Crystal & Symmetry & System & Theory & Energy required to interchange two atoms on nearby lattice sites [eV] \\
\hline
Bi2O2Sr2Te3 & C2/m & pair of Bi_Sr and Sr_Bi antisite defects, charge: 0 & ML-r2SCAN meta-GGA & 0.58 \\
LiNaRb$_{2}$Se$_{2}$ & Ibam, #72 & Li and Rb on each other's sites, charge: 0 & ML-r2SCAN+rVV10 & 1.40 \\
AsO6Y3 & I-43m & pair of As_Y and Y_As antisite defects, charge: 0 & ML-r2SCAN meta-GGA & 2.88 \\
Ca6Ga12S14Sn3Sr3Te12 & Cm & pair of Sn_Ca and Ca_Sn antisite defects, charge: 0 & ML-r2SCAN+rVV10 & 0.17 \\
BFeMo & Pnma & pair of Fe_Mo and Mo_Fe antisite defects, charge: 0 & ML-r2SCAN meta-GGA & 1.67 \\
La3NbS7 & Cmcm & La and Nb on each other's sites, charge: 0 & ML-r2SCAN meta-GGA & 2.04 \\
CoGe8Ni3 & Pm-3m & pair of Co_Ni and Ni_Co antisite defects, charge: 0 & ML-r2SCAN meta-GGA & 0.06 \\
Pt5Sn & P6/mmm & pair of Sn_Pt and Pt_Sn antisite defects, charge: 0 & ML-r2SCAN meta-GGA & 1.55 \\
MnO11PoU3 & I-4 & pair of Mn_Po and Po_Mn antisite defects, charge: 0 & ML-r2SCAN+U & 0.45 \\
C9Cs & P6/mmm & pair of C_Cs and Cs_C antisite defects, charge: 0 & ML-r2SCAN meta-GGA & 7.70 \\
AlGeHf & Cmcm & pair of Al_Ge and Ge_Al antisite defects, charge: 0 & ML-r2SCAN meta-GGA & 0.63 \\
Al3TaV11W2 & P2_1/m & pair of Al_Ta and Ta_Al antisite defects, charge: 0 & ML-r2SCAN meta-GGA & -0.15 \\
Mn2AlC & P63/mmc & Al and Mn on each other's sites, charge: 0 & ML-r2SCAN meta-GGA & 1.64 \\
Ba4Ge8Ni9Pt27 & R-3m & pair of Ba_Ge and Ge_Ba antisite defects, charge: 0 & ML-r2SCAN meta-GGA & 3.28 \\
In2Pt9Zr & R-3m & pair of In_Zr and Zr_In antisite defects, charge: 0 & ML-r2SCAN meta-GGA & 0.22 \\
BaCd3Hf4O18Sr2Ti2 & P-1 & pair of Sr_Hf and Hf_Sr antisite defects, charge: 0 & ML-r2SCAN meta-GGA & 2.62 \\
HfLi3O24S6 & P-1 & pair of Hf_Li and Li_Hf antisite defects, charge: 0 & ML-r2SCAN meta-GGA & 1.82 \\
Nb2Ni3Pt4 & C2/m & Ni and Nb on each other's sites, charge: 0 & ML-r2SCAN meta-GGA & 1.24 \\
Cu2GeIn & P2_1/m & pair of Cu_In and In_Cu antisite defects, charge: 0 & ML-r2SCAN meta-GGA & 0.90 \\
Cd3Hg4S2Se6Zn & P-1 & pair of Cd_Hg and Hg_Cd antisite defects, charge: 0 & ML-r2SCAN+rVV10 & -0.06 \\
Al2Bi2Hf3Te11 & Cmmm & pair of Hf_Te and Te_Hf antisite defects, charge: 0 & ML-r2SCAN meta-GGA & 3.86 \\
NaB12 & Fm-3m & B and Na on each other's sites, charge: 0 & ML-r2SCAN meta-GGA & 5.78 \\
SrBAsO5 & P3121 & As and B on each other's sites, charge: 0 & ML-r2SCAN meta-GGA & 2.84 \\
MoO12Sc6 & R-3 & pair of Sc_Mo and Mo_Sc antisite defects, charge: 0 & ML-r2SCAN meta-GGA & 1.11 \\